AlYS₃ (Pnma), silicon incorporated on the aluminum sublattice; an ML model of the study of a defect (r2SCAN, against HSE06's band edges) (remark: further charges may be stable); defect formation energy at mid-gap under the most favorable growth conditions: 0.59 eV
Si(110)/RhSn₂ interface, with Er segregated at the interface; ML-r2SCAN with HSE06 band edges (remark: this method failed a lab check; 4f levels left out); Ec − EF at the interface: 0.50 eV
PTeSe glass (atomic ratio P:Te:Se = 53:22:25); ML-r2SCAN+D3 (remark: a learned potential made the glass); estimated Eg excluding tail states: 1.23 eV
SbSeS glass (atomic ratio Sb:Se:S = 24:54:22); ML-r2SCAN+rVV10 (remark: a learned potential made the glass); energy of formation ΔEf: -0.05 eV per atom
NbYMg₂O₆ (P2₁/c); ML-r2SCAN meta-GGA; electronic part of the relative permittivity at the r²SCAN level: 4.21
V₈Mn₃Se₈S₈ (I4/mmm), neutral manganese vacancy, Mn-rich; ML-r2SCAN+rVV10; defect formation energy: 2.16 eV
W₂Ho₂O₉ (Pbcn), holmium vacancy, in the growth that favours it most; ML-r2SCAN with HSE06 band edges (remark: further charges may be stable); defect formation energy with EF halfway between the VBM and CBM: 3.37 eV
GaAsSb (81.25% Sb)/In₀.₃₁₂₅Al₀.₆₈₇₅As₀.₅P₀.₅, (001) orientation, at the in-plane lattice constant of GaSb; ML-HSE06+SOC (remark: this method failed a lab check); band offset CBM(second layer) − CBM(first layer): 0.11 eV